Estimates, from a fitted model

Columns: ML-estimated bulk modulus K [GPa]; ML-estimated Debye temperature [K]; ML-estimated formation energy [eV/at.]; ML-estimated volume per atom [Å³]
Li2FeSi0.94Sr0.06O4, 100, 580, -2.5, 10.4
GaN2, 227, 700, -0.08, 9.4
BaMn2H2Se4O14, 43.2, 290, -1.5, 13.9
Tb0.8Ca0.2MnO3, 181, 500, -3.0, 11.4
AgAlBi4O8, 65, 260, -1.5, 15.1
ScSe2, 55, 270, -1.5, 23
K2Sr(CO3)2, 40.9, 330, -2.2, 14.6
R-3 GaCrCl6, 19.1, 240, -1.4, 24
Sm3Rh4Pb13, 69, 160, -0.38, 25
Fe2Al, 140, 490, -0.21, 12.3
RbNb5O13, 113, 400, -2.8, 14.2
Pccn P2S3, 13.9, 230, -0.24, 23
Li3PH6O8 (P21/c, #14), 35.2, 480, -1.8, 9.0
Y0.8Ni2B2CCl0.2, 182, 500, -0.51, 10.8
Gd2Ta3Al3Cr2O18, 196, 550, -3.2, 11.0
SO (Fm-3m, #225), 10.1, 220, -0.74, 19.0